Machine-learning estimates, not calculations

wurtzite aluminium nitride, complex formed by interstitial Na and a substitutional Be impurity at the Al site (Na_i–Be_Al) by surrogate hybrid DFT (HSE06) (remark: shallow levels aren't counted) => (+/0) charge transition level above the VBM 0.38 eV
monoclinic zirconium oxide, complex formed by a substitutional Se impurity at the O site and a substitutional Mg impurity at the Zr site (Se_O–Mg_Zr) by ML-estimated hybrid DFT (HSE06) (remark: shallow levels aren't counted) => (0/2-) charge transition level above the VBM 2.33 eV
alpha-quartz SiO2 (P3221), Mg on Si's site next to a vacancy of Si by surrogate hybrid DFT (HSE06) (remark: shallow levels aren't counted) => (4-/5-) charge transition level above the VBM 6.52 eV
c-indium sesquioxide, complex formed by a substitutional S impurity at the O site and a substitutional P impurity at the O site (S_O–P_O) by ML-estimated hybrid DFT (HSE06) (remark: shallow levels aren't counted) => (3+/+) charge transition level above the VBM 1.59 eV
ordered Hf0.5Zr0.5O2 (No. 7), complex formed by a substitutional Ti impurity at the Hf site and a substitutional Li impurity at the Hf site (Ti_Hf–Li_Hf), an ordered alloy by ML-hybrid DFT (HSE06) (remark: shallow levels aren't counted) => (0/-) charge transition level above the VBM 1.13 eV
alpha-quartz germanium oxide, complex formed by interstitial F and a substitutional Mg impurity at the Ge site (F_i–Mg_Ge) by ML-predicted hybrid DFT (HSE06) (remark: shallow levels aren't counted) => (+/0) charge transition level above the VBM 1.19 eV
rutile (titania), complex formed by interstitial Ni and interstitial Co (Ni_i–Co_i) by ML-hybrid DFT (HSE06) (remark: shallow levels aren't counted) => (+/0) charge transition level above the VBM 3.12 eV
β-Si3N4 (P63/m), Sb on Si's site next to Zn on Si's site by ML-hybrid DFT (HSE06) (remark: shallow levels aren't counted) => (+/0) charge transition level above the VBM 0.21 eV
zinc-blende carborundum, complex formed by a substitutional Hf impurity at the C site and a substitutional Al impurity at the Si site (Hf_C–Al_Si) by ML-predicted hybrid DFT (HSE06) (remark: shallow levels aren't counted) => (+/0) charge transition level above the VBM 1.26 eV
rhombohedral lanthanum aluminum oxide (No. 167), complex formed by interstitial Be and a substitutional P impurity at the O site (Be_i–P_O) by ML-estimated hybrid DFT (HSE06) (remark: shallow levels aren't counted) => (5+/3+) charge transition level above the VBM 1.55 eV
α-stannous oxide (No. 129), complex formed by a substitutional Zr impurity at the Sn site and a substitutional B impurity at the Sn site (Zr_Sn–B_Sn) by surrogate hybrid DFT (HSE06) (remark: shallow levels aren't counted) => (+/0) charge transition level above the VBM 0.36 eV
zinc-blende indium(III) phosphide, complex formed by a substitutional W impurity at the In site and a substitutional Be impurity at the In site (W_In–Be_In) by estimated hybrid DFT (HSE06) (remark: shallow levels aren't counted) => (+/0) charge transition level above the VBM 0.96 eV
baddeleyite-type hafnium dioxide, complex formed by the O self-interstitial and a substitutional Al impurity at the Hf site (O_i–Al_Hf) by estimated hybrid DFT (HSE06) (remark: shallow levels aren't counted) => (2+/+) charge transition level above the VBM 0.38 eV
h-BN (P63/mmc), Li on B's site next to Ta on B's site by surrogate hybrid DFT (HSE06) (remark: shallow levels aren't counted) => (0/-) charge transition level above the VBM 3.78 eV
hafnium orthosilicate (HfSiO4) (No. 141), complex formed by a substitutional P impurity at the O site and a substitutional N impurity at the O site (P_O–N_O) by ML-estimated hybrid DFT (HSE06) (remark: shallow levels aren't counted) => (6+/4+) charge transition level above the VBM 0.79 eV
2H-molybdenum(IV) sulfide, complex formed by a substitutional Te impurity at the S site and a substitutional Si impurity at the S site (Te_S–Si_S) by estimated hybrid DFT (HSE06) (remark: shallow levels aren't counted) => (0/-) charge transition level above the VBM 0.86 eV
zinc-blende Si0.5Ge0.5, complex formed by interstitial C and a substitutional Pt impurity at the Ge site (C_i–Pt_Ge), an ordered alloy by ML-hybrid DFT (HSE06) (remark: shallow levels aren't counted) => (0/-) charge transition level above the VBM 0.57 eV
diamond-cubic germanium (No. 227), complex formed by interstitial O and S on a lattice site (O_i–S_Ge) by ML-predicted hybrid DFT (HSE06) (remark: shallow levels aren't counted) => (2+/+) charge transition level above the VBM 0.28 eV
diamond cubic Si (Fd-3m), F on Si's site next to Pd on Si's site by surrogate hybrid DFT (HSE06) (remark: shallow levels aren't counted) => (+/0) charge transition level above the VBM 0.64 eV
zinc-blende aluminium arsenide, complex formed by a substitutional Ti impurity at the Al site and a substitutional Na impurity at the Al site (Ti_Al–Na_Al) by estimated hybrid DFT (HSE06) (remark: shallow levels aren't counted) => (+/0) charge transition level above the VBM 0.2 eV
α-aluminium oxide (No. 167), complex formed by a substitutional I impurity at the O site and a substitutional Fe impurity at the Al site (I_O–Fe_Al) by ML-estimated hybrid DFT (HSE06) (remark: shallow levels aren't counted) => (-/2-) charge transition level above the VBM 7.74 eV
2H-tungsten(IV) selenide, complex formed by a W vacancy defect and a substitutional Ge impurity at the W site (Vac_W–Ge_W) by surrogate hybrid DFT (HSE06) (remark: shallow levels aren't counted) => (2-/3-) charge transition level above the VBM 1.28 eV
diamond (carbon), complex formed by interstitial Ni and interstitial F (Ni_i–F_i) by estimated hybrid DFT (HSE06) (remark: shallow levels aren't counted) => (0/-) charge transition level above the VBM 3.34 eV
zirconium orthosilicate (ZrSiO4) (No. 141), complex formed by a substitutional Cd impurity at the Si site and a substitutional Al impurity at the Si site (Cd_Si–Al_Si) by surrogate hybrid DFT (HSE06) (remark: shallow levels aren't counted) => (2-/3-) charge transition level above the VBM 2.28 eV